At the ML-DD-r2SCANH with spin-orbit coupling level, MoNOF7 (R3m, rhombohedral) shows an estimated E_g of 8.24 eV.

According to ML-DFT-r2SCAN, the Ni–Al antisite pair in AlNi2 (Fd-3m, cubic) (charge: 0) has a site-exchange energy for two neighboring atoms of 1.48 eV.